# Estimates from a network trained on simulations for possibly hypothetical materials (not first-principles results)

With ML-HSE06, we obtain for amorphous Ge50Se39S11 (remark: a learned potential made the glass) a predicted E_gap (excl. tail states) of 1.86 eV. With ML-r2SCAN, we obtain for amorphous Se76Al13Ta11 oxynitride with 22% N (remark: a learned potential made the glass) a predicted bandgap with tail states of 2.40 eV. With ML-r2SCAN, we obtain for amorphous Al₀.₆₃Mg₀.₃₇OxNy (N/(N+O) = 0.1) (remark: a learned potential made the glass) a predicted bandgap with tail states of 3.11 eV. With ML-HSE06, we obtain for amorphous Ta₂O₅-Sc₂O₃-TiO₂-SiO₂ (28.6 mol% TiO₂, 16.7 mol% Sc₂O₃ and 12.7 mol% SiO₂, balance Ta₂O₅) (remark: a learned potential made the glass) a predicted bandgap with tail states of 4.48 eV. Calculations on amorphous SrO-SiO₂-Al₂O₃ (44.8 mol% SiO₂ and 4.2 mol% Al₂O₃, balance SrO) with ML-HSE06 (remark: a learned potential made the glass) yield a predicted bandgap with tail states of 5.25 eV. With ML-r2SCAN, we obtain for amorphous As69Ta31 oxynitride with 14% N (remark: a learned potential made the glass) a predicted bandgap with tail states of 2.70 eV. With ML-HSE06, we obtain for amorphous Si89Ti7Mg4 oxide (remark: a learned potential made the glass) a predicted bandgap with tail states of 4.90 eV. With ML-HSE06, we obtain for amorphous Ge₅₇Se₄₃ (remark: a learned potential made the glass) a predicted E_gap (excl. tail states) of 1.64 eV.